Surrogate-model predictions

Crystal  Theory  Remark  Work of separation W$_{sep}$ [J/m^2]
Pnnm CrB4(101) on P4/nmm BiOCl(001)  ML-estimated r²SCAN+rVV10  this method failed a lab check: work of separation  0.7
cubic HfW$_2$(100)/orthorhombic GeAsSe(001)  ML-estimated r²SCAN+rVV10  this method failed a lab check: work of separation  3.1
Fd-3m MgIn2S4(100) on I-42m Cu2WS4(001)  ML-estimated r²SCAN+rVV10  -  0.22
tetragonal ZnGa$_2$Te$_4$(100)/monoclinic Ga$_4$GeO$_8$(001)  ML-estimated r²SCAN+rVV10  -  0.26
cubic MgPd(111)/cubic Ge(111)  ML-estimated r²SCAN+rVV10  this method failed a lab check: work of separation  2.25
trigonal Ta$_2$C(0001)/bcc Cs(110)  ML-estimated r²SCAN+rVV10  -  0.91
orthorhombic BaPd(010)/orthorhombic Ca$_3$GeO(121)  ML-estimated r²SCAN+rVV10  this method failed a lab check: work of separation  0.67
P-3m1 Mg3Sb2(0001) on P-4m2 AlInP2(100) [zincblende (110)]  ML-estimated r²SCAN+rVV10  -  1
Ru(0001) on a Ta$_3$N$_5$(110) substrate  ML-estimated r²SCAN+rVV10  this method failed its lab check  2.31
In(101) on CdF2(111) (fluorite structure)  ML-estimated r²SCAN+rVV10  this method failed a lab check: a work of adhesion's change between two substrates  0.57
hexagonal MoS$_2$(0001)/tetragonal ScVO$_4$(101)  ML-estimated r²SCAN+rVV10  -  0.39
hexagonal Nb$_3$Te$_4$(10$\bar{1}$0)/rhombohedral RbDyO$_2$(10$\bar{1}$4)  ML-estimated r²SCAN+rVV10  this method failed a lab check: work of separation  1.07